Compound; Theory; Remark; Energy of formation [eV per atom]
amorphous Zr0.45Nb0.34Ta0.21O2.275; ML-r2SCAN+rVV10; a learned potential made the glass; -3.2
amorphous Sb20Se47Sr33; ML-r2SCAN+rVV10; a learned potential made the glass; -1.1
amorphous Zr0.34Ta0.27Al0.24Hf0.15OxNy (N/(N+O) = 0.25); ML-r2SCAN+rVV10; a learned potential made the glass; -2.9
amorphous S19Sb24Te57; ML-r2SCAN+rVV10; a learned potential made the glass; 0.0
amorphous As34Ge14Si52; ML-r2SCAN+rVV10; a learned potential made the glass; 0.1
amorphous Ag6Se94; ML-r2SCAN+rVV10; a learned potential made the glass; 0.1
amorphous Hf0.68Ta0.32O2.16; ML-r2SCAN+rVV10; a learned potential made the glass; -3.5
amorphous B13Fe73Zr14; ML-r2SCAN; a learned potential made the glass; 0.0